Crystal & Symmetry & System & Method & Constant-volume volumetric heat capacity ρc_v [MJ/(m³ K)] \\
\hline
Sr3Ga2N4 & Pnna & at 300 K & ML-r2SCAN & 2.12 \\